# Neural-network predictions for real and hypothetical materials (not calculations)

When a film of GaSb(110) on BiTaO4(010) is calculated with ML-r²SCAN+rVV10 with HSE06 band edges, the VBO (GaSb − BiTaO4) is 2.6 eV.
We ran ML-HSE on ScAl3N4 in Pm-3m, cubic and found that its predicted energy gap is 3.7 eV.